Rough figures, taken from calculations and perturbed at random

- hafnon (HfSiO4), single Si vacancy with P occupying one Si site as its nearest neighbour: approximate HSE06 (remark: P_Si–v_Si can rearrange into a lower defect; v_Si(0) can rearrange into a lower defect; v_Si can rearrange into a lower defect) binding energy with pair and constituents neutral 4.91 eV
- bulk hexagonal BN, nearest-neighbor pair of an O_N substitution and B in place of one N atom: approximate HSE06 ε(+1/0) above the valence band maximum 2.23 eV
- α-Al2O3, lanthanum at an aluminum site paired with a vacant oxygen site: approximate HSE06 energy gain upon La_Al(0) + v_O(-2) → La_Al–v_O(-2) 2.26 eV
- crystalline InGaZnO4, with Ga and Zn ordered in rows, interstitial F next to a single W atom replacing In: approximate HSE06 (remark: W_In(+3) may not be converged; F_i can rearrange into a lower defect) stabilization energy of the pair in W_In(+3) + F_i(-1) → W_In–F_i(+2) 1.6 eV
- 4H-SiC, vacant carbon site beside a vacancy on the carbon site: approximate HSE06 binding energy in the neutral charge state 1.74 eV
- rhombohedral LaAlO3 [R-3c], Mg_Al-Mg_Al complex: approximate HSE06 (remark: the host may rearrange around Mg_Al–Mg_Al(0)) transition level for 0/-2 relative to the VBM 0.74 eV
- m-HfO2, first-neighbour pair formed by N substituting for O and the N_O substitutional defect: approximate HSE06 reaction energy gain for N_O(-1) + N_O(+2) → N_O–N_O(+1) 2.1 eV
- wurtzite GaN [P63mc], Cd at a site normally held by Ga in the first coordination shell of P substituting for N: approximate HSE06 (remark: Cd_Ga–P_N(+5) can rearrange into a lower defect; Cd_Ga–P_N(+5) may not be converged; Cd_Ga–P_N can rearrange into a lower defect) binding energy associated with Cd_Ga(+1) + P_N(+1) + 3 h⁺ → Cd_Ga–P_N(+5) 2.62 eV
- zinc-blende AlAs, Be_Al-Be_Al pair: approximate HSE06 charge-conserving binding energy for Be_Al(-1) + Be_Al(-1) + h⁺ → Be_Al–Be_Al(-1) -0.32 eV
- 2H-MoS2, vacant S site adjacent to substitutional P on the S site: approximate HSE06 binding energy (positive if they attract) (between neutral defects) -0.16 eV
- β-Ga2O3, C on O's site next to C on O's site: approximate HSE06 (remark: C_O–C_O(+6) may not be converged; C_O–C_O(+4) may not be converged; the host may rearrange around C_O–C_O(+4); the host may rearrange around C_O–C_O(+6)) +6/+4 level relative to the VBM 0.58 eV
- GaP, vacancy-mediated N_P (V_P partner) carrying total charge +1, zinc-blende: approximate r2SCAN (remark: At the lowest form or the saddle a carrier is only weakly bound, and spreads over much of the supercell) migration barrier (in all three dimensions) 2.51 eV